At the ML-r²SCAN level, triclinic Ba2P4O12·6H2O (No. 2) shows an effective mass of electrons of 0.53 m_e.

According to ML-r²SCAN+rVV10, trigonal AsCs2Po2RbSb2Sr2 (No. 143) has an effective mass of electrons of 0.32 m_e.

At the ML-r²SCAN level, trigonal F6Mg2Pb (No. 162) shows an effective mass of electrons of 0.86 m_e.

At the ML-r²SCAN+rVV10 level, monoclinic ordered TiSe1.5S1.5 (No. 6) shows an effective mass of electrons of 0.81 m_e.

At the ML-r²SCAN level, PbZrSiSe5 (Pnma) shows an effective mass of electrons of 1.08 m_e.

According to ML-r²SCAN+rVV10, monoclinic O6SrV2 (No. 12) has an effective mass of electrons of 4.9 m_e.

At the ML-r²SCAN level, NaCaYF6 (P3) shows an effective mass of electrons of 1.06 m_e.

At the ML-r²SCAN level, monoclinic Cu2Hg3S4 (No. 14) shows an effective mass of electrons of 0.201 m_e.